Read every value below as a machine-learned estimate of what the stated method would give, not as a calculation or measurement. Some random noise has been added.

As for a pair of adjacent defects in fluorite CeO2 comprising Sb on the O sublattice and the B_Ce substitutional defect, the association energy (energy released on pairing, with all species neutral) with surrogate HSE06 comes out at 4.4 eV.
The surrogate r2SCAN functional places the energy of segregation (dopant at the optimal interface site minus dopant in the semiconductor) for an interstitial Ru atom at the junction of Ru2Si and SiGe(110) (remark: an idealized interface) at -2.3 eV.
Entry for interstitial C added to a vacancy with four As on neighbouring lattice sites in Si (Fd-3m) (remark: all defects neutral): surrogate HSE06 interstitial-to-cluster binding energy = 0.09 eV.
Our surrogate HSE06 estimate of the capture energy (drop in energy on adding one neutral interstitial to the neutral cluster) for W at an interstitial site bound to a vacant site bordered by two In in substitutional positions in germanium is 2.4 eV.
Method: surrogate r2SCAN; property: energy of segregation (dopant at the optimal interface site minus dopant in the semiconductor); structure: interstitial Hf at the interface that Si(001) forms with Pt3Ga (remark: an idealized interface); value: -3.5 eV.
Surrogate r2SCAN relaxed work of separation (impurity left on the energetically preferred surface) for Cu(111) on rutile-type MgF2(110) with Al impurities at 6.7e14 cm⁻² between them (remark: not checked against measurements): about 0.6 J/m².
The surrogate r2SCAN data give the separation energy per unit area (after relaxation, impurity kept on the side that minimizes the energy) for Sr(111) deposited over 8.5e14 atoms/cm² of Ti on W-ended tungsten carbide-type WC(0001) (remark: not checked against measurements) as about 1.4 J/m2.
As for a single Na interstitial at the junction of Hf5Ga3 and SiGe(001) (remark: an idealized interface), the dopant segregation energy (positive if the dopant prefers the semiconductor interior to every interface site) with surrogate r2SCAN comes out at -1.3 eV.
At the surrogate HSE06 level, the binding energy (separated minus paired, all defects neutral) for Sb on the Ge sublattice and the As-on-Si substitution in adjacent positions in the SiGe, ordered as zinc blende (the real alloy is random) lattice is 0.52 eV.
The relaxed work of separation for Co(0001)/fluorite-type CeO2(111) with O at a dose of 9.2e14 cm^-2 between film and substrate (remark: not checked against measurements), according to surrogate r2SCAN, is 0.6 J/m2.
